| Crystal | Space group | Functional | Remark | Result |
|---|---|---|---|---|
| ThC₂Sn₂ | I4/mmm | ML-r2SCAN meta-GGA | - | resistivity ρ at 300 K 28.2 μΩ-cm |
| Rh₃Tc/hafnium oxide interface | - | ML-r2SCAN meta-GGA | a learned potential made the glass | unrelaxed interfacial separation energy per unit area 1.85 J/m² |
| Sn₇Co₁₀Sc | P6/mmm | ML-r2SCAN meta-GGA | - | predicted energy band gap 0.00 eV |
| Ba₄AsPBr₂ | P2/m | ML-r2SCAN+rVV10 | - | mh* 3.3 mₑ |